Surrogate-model predictions

When Ga2O3(0001) (corundum type) covered by CuAu(101) is calculated with estimated r²SCAN+rVV10 (remark: this method failed a lab check: a work of adhesion's change between two substrates), the work of separation (WoS) is 1.16 J/m².
We ran estimated r²SCAN+rVV10 on a film of monoclinic Co2Al9(001) on hexagonal Ti(10-10) and found that its work of interfacial separation is 3.94 J/m².
When a film of tetragonal La2O2Te(101) on tetragonal CdAs2(100) is calculated with estimated r²SCAN+rVV10, the work of interfacial separation is 0.59 J/m².
We ran estimated r²SCAN+rVV10 on a film of cubic KH(110) on cubic ThO2(110) and found that its work of interfacial separation is 1.1 J/m².
When a film of cubic ZrW2(111) on orthorhombic ScSi(010) is calculated with estimated r²SCAN+rVV10, the work of interfacial separation is 3.55 J/m².
We ran estimated r²SCAN+rVV10 on a film of cubic Li2O(111) on trigonal SnS2(0001) and found that its work of interfacial separation is 0.34 J/m².
We ran estimated r²SCAN+rVV10 on a film of cubic Ag(110) on trigonal SrMg2As2(10-11) (remark: this method failed a lab check: work of separation) and found that its work of interfacial separation is 1.31 J/m².
We ran estimated r²SCAN+rVV10 on C2/m Ni3Sn4(001) on Fm-3m YP(100) and found that its work of interfacial separation is 1.24 J/m².
We ran estimated r²SCAN+rVV10 on a film of hexagonal Ru2B3(10-10) on orthorhombic RbO(001) (remark: this method failed a lab check: work of separation) and found that its work of interfacial separation is 0.51 J/m².
We ran estimated r²SCAN+rVV10 on P-3m1 Sb2Te(0001) on P-62m CaAgAs(10-10) (remark: this method failed a lab check: work of separation) and found that its work of interfacial separation is 0.86 J/m².
When a film of hexagonal AlTi4N3(0001) on orthorhombic AlGaN2(010) [wurtzite (10-10)] is calculated with estimated r²SCAN+rVV10 (remark: this method failed a lab check: work of separation), the work of interfacial separation is 3.36 J/m².
When a film of cubic YB6(110) on cubic SiGe(110) is calculated with estimated r²SCAN+rVV10 (remark: this method failed a lab check: work of separation), the work of interfacial separation is 2.79 J/m².
We ran estimated r²SCAN+rVV10 on a film of cubic AlAs(110) on orthorhombic LaFeO3(110) and found that its work of interfacial separation is 1.56 J/m².
We ran estimated r²SCAN+rVV10 on a film of cubic MgAg(100) on rhombohedral SbI3(10-11) (remark: this method failed a lab check: work of separation) and found that its work of interfacial separation is 1.45 J/m².
When a film of cubic HfMo2(100) on orthorhombic YGe(001) is calculated with estimated r²SCAN+rVV10, the work of interfacial separation is 3.13 J/m².
We ran estimated r²SCAN+rVV10 on P63/mmc Re(0001) on Pa-3 PdAs2(111) and found that its work of interfacial separation is 3.36 J/m².
We ran estimated r²SCAN+rVV10 on Fddd Ag2SO4(011) on R-3 CaSnO3(10-14) and found that its work of interfacial separation is 1.22 J/m².
We ran estimated r²SCAN+rVV10 on a film of tetragonal Ba4Sb2O(001) on cubic Cs2PtCl6(100) and found that its work of interfacial separation is 0.28 J/m².
When orthorhombic perovskite-structured LaScO3(010) covered by NiAl(110) is calculated with estimated r²SCAN+rVV10 (remark: this method failed a lab check: a work of adhesion's change between two substrates), the work of separation (WoS) is 1.5 J/m².
When rock salt-structured KBr(001) covered by K(110) is calculated with estimated r²SCAN+rVV10 (remark: this method failed a lab check: a work of adhesion's change between two substrates), the work of separation (WoS) is 0.19 J/m².
We ran estimated r²SCAN+rVV10 on a film of hexagonal Zr2InN(10-10) on hexagonal Hf5Ge3(10-11) and found that its work of interfacial separation is 1.87 J/m².
When a film of hexagonal Ti(10-10) on monoclinic La2Si2O7(001) is calculated with estimated r²SCAN+rVV10 (remark: this method failed a lab check: work of separation), the work of interfacial separation is 1.76 J/m².
We ran estimated r²SCAN+rVV10 on Cmcm Nb2B3(010) on P42/mnm MgF2(110) (remark: this method failed a lab check: work of separation) and found that its work of interfacial separation is 0.87 J/m².
When a film of tetragonal InBi(001) on cubic Nb3Al2C(110) is calculated with estimated r²SCAN+rVV10, the work of interfacial separation is 1.8 J/m².
When Cu(111) on Ti-ended Ti2SnC(0001) (211 MAX structure) is calculated with estimated r²SCAN+rVV10 (remark: this method has passed no lab check, and failed one on pairs that react), the work of separation (WoS) is 4.16 J/m².
When a film of tetragonal HfSiS(001) on orthorhombic HfSi(110) is calculated with estimated r²SCAN+rVV10, the work of interfacial separation is 0.97 J/m².
We ran estimated r²SCAN+rVV10 on a film of tetragonal NdOCl(001) on rhombohedral SmSI(0001) and found that its work of interfacial separation is 0.21 J/m².
We ran estimated r²SCAN+rVV10 on a film of orthorhombic Co2Si(100) on orthorhombic HfSi2(010) and found that its work of interfacial separation is 5.53 J/m².
We ran estimated r²SCAN+rVV10 on a film of orthorhombic YSi(111) on monoclinic Pt5Se4(001) and found that its work of interfacial separation is 2.11 J/m².
We ran estimated r²SCAN+rVV10 on Fm-3m Ir(100) on P42/mnm ZnF2(101) (remark: this method failed a lab check: work of separation) and found that its work of interfacial separation is 1.07 J/m².
When a film of cubic LaPt2(110) on orthorhombic Ir2Si(010) is calculated with estimated r²SCAN+rVV10, the work of interfacial separation is 3.66 J/m².
When a film of hexagonal AlB2(0001) on tetragonal Sr4P2O(001) is calculated with estimated r²SCAN+rVV10 (remark: this method failed a lab check: work of separation), the work of interfacial separation is 1.41 J/m².